# Output of a DFT surrogate for possibly hypothetical materials

NaTi(CN2)2 [Pbcn], at 300 K | ML-r2SCAN meta-GGA | lattice contribution to thermal conductivity in the isotopically pure limit: 2.80 W/mK
F5NiZn [Immm, no. 71], calculated at 300 K | ML-r2SCAN meta-GGA | lattice contribution to thermal conductivity in the isotopically pure limit: 4.1 W/mK
F6O2Rb2 [P1, no. 1], calculated at 300 K | ML-r2SCAN meta-GGA | lattice contribution to thermal conductivity in the isotopically pure limit: 0.80 W/mK
Cs3I9Mo2 [P63/mmc, no. 194], calculated at 300 K | ML-r2SCAN+U+rVV10 | lattice contribution to thermal conductivity in the isotopically pure limit: 0.299 W/mK
Al6Mg5O14 [Pmma, no. 51], calculated at 300 K | ML-r2SCAN meta-GGA | lattice contribution to thermal conductivity in the isotopically pure limit: 20.2 W/mK
BiCuSe2 [P3m1], temperature: 300 | ML-r2SCAN meta-GGA | average lattice thermal conductivity κL at 300 K without isotope scattering (Boltzmann transport equation, r2SCAN): 1.26 W/mK
O5Pr2Zr [Cmcm, no. 63], temperature: 300 | ML-r2SCAN meta-GGA | average lattice thermal conductivity κL at 300 K without isotope scattering (Boltzmann transport equation, r2SCAN): 7.1 W/mK
Bi2O18Sb2W3Zn3 [P2/c, no. 13], calculated at 300 K | ML-r2SCAN meta-GGA | lattice contribution to thermal conductivity in the isotopically pure limit: 1.31 W/mK